Output of a DFT surrogate for known or invented materials:

Y16Ge15Bi5Ir27Pd9 [I4/mmm]
functional: ML-r2SCAN meta-GGA
enthalpy of formation: -0.81 eV per atom

Ga3Sb4 [No. 148]
functional: ML-r2SCAN meta-GGA
direction-averaged coefficient of linear thermal expansion (CLTE) at 300 K: 9.8 ×10⁻⁶ K⁻¹

HfGaAsO6 [No. 163], at a temperature of 300 K
functional: ML-r2SCAN meta-GGA
κ_lat without phonon-isotope scattering: 8.9 W m-1 K-1

Sb(0001) bonded to TaC(001)
functional: ML-r2SCAN+rVV10
remark: this method failed a lab check
reversible work per unit area to separate the interface into two free surfaces: 0.72 J m⁻²

film of hexagonal CdS(10-10) on cubic Na2Se(111)
functional: ML-r2SCAN+rVV10 with HSE06 band edges
valence band offset (CdS relative to Na2Se): -0.12 eV

La6AgIn5 [Cmmm], (001) surface
functional: ML-r2SCAN meta-GGA
WF: 3.25 eV

Al7CuLa2 [No. 99], (110) facet
functional: ML-RPBE
ΔE_N (RPBE): -1.09 eV

ScKOSe [No. 65]
functional: ML-r2SCAN+rVV10
enthalpy of formation: -2.49 eV per atom

cubic NaF(100) on a cubic RuAl(110) substrate
functional: ML-r2SCAN+rVV10
remark: this method failed a lab check
work per unit area to separate the interface into two free surfaces: 0.52 J m⁻²

CaSrAsTlO6 [No. 216]
functional: ML-r2SCAN meta-GGA
hole effective mass mh*: 2.09 m_0

interface of In0.75Al0.1875Ga0.0625As with In0.625Al0.375As0.8125Sb0.1875 on a (001) InP substrate
functional: ML-HSE06 + SOC
remark: this method failed a lab check
valence band offset (In0.75Al0.1875Ga0.0625As relative to In0.625Al0.375As0.8125Sb0.1875): -0.16 eV

Mg2P2Se6 [R-3], (01-12) surface
functional: ML-r2SCAN meta-GGA
γ_surf: 0.27 J m⁻²

tetragonal TeO2(101) covered by cubic LaPd3(111)
functional: ML-r2SCAN+rVV10 with HSE06 band edges
remark: this method failed a lab check
n-type Schottky barrier height: 1.36 eV

Fe5Ca [Cmmm], Fe and Ca on each other's sites, charge: 0
functional: ML-r2SCAN meta-GGA
formation energy of a close antisite pair: 2.31 eV

ZnSnP14 [Pnma]
functional: ML-r2SCAN+rVV10
hole effective mass mh*: 1.28 m_0

Sc2MoO6 [P21/c], (10-2) surface
functional: an ML model of the study of adsorption in HSE06+D4 (starting from r2SCAN's structures)
CO adsorption energy (HSE06+D4): -0.54 eV

CoCs2S2 [No. 72], (010) facet
functional: ML-r2SCAN+rVV10
γ_surf: 0.23 J m⁻²

W3ZnV2Ta2 [No. 189]
functional: ML-r2SCAN meta-GGA
estimated bandgap: 0.00 eV

Zn4Ga2La3 [No. 12]
functional: ML-r2SCAN meta-GGA
shear modulus: 35.2 GPa

FeCs2Si5S12 [No. 140], (100) facet
functional: ML-r2SCAN meta-GGA
ionization energy: 4.93 eV

calcium oxide [No. 225], Li-for-Ca substitution (LiCa)
functional: ML-r2SCAN with HSE06 band edges
remark: further charges may be stable
acceptor level (0/-) above Ev: 0.83 eV

AcCuIn4 [Cmcm], (061) surface
functional: ML-r2SCAN meta-GGA
γ_surf: 0.73 J m⁻²

F-43m LiZnP(110) on P6322 CaTa4O11(10-12)
functional: ML-r2SCAN+rVV10
remark: this method failed a lab check
work per unit area to separate the interface into two free surfaces: 1.07 J m⁻²

Bi4Li2I [No. 166]
functional: ML-r2SCAN+rVV10
enthalpy of formation: -0.40 eV per atom